Calculated results with some random noise added

Calculations on an oxygen-site vacancy paired with titanium replacing indium in bixbyite indium(III) oxide (Ia-3, #206) with approximate hybrid DFT (HSE06) yield a binding energy of the complex (positive means attraction) for Ti_In⁺ + V_O⁺ + e⁻ ⇌ (Ti_In–V_O)⁺ of -0.09 eV.
With approximate hybrid DFT (HSE06), we obtain for a gallium–arsenic divacancy in zinc-blende gallium(III) arsenide (F-43m, #216) (remark: v_As can rearrange into a lower defect; v_Ga can rearrange into a lower defect) a binding energy of the complex (positive means attraction) for neutral defects of 2.84 eV.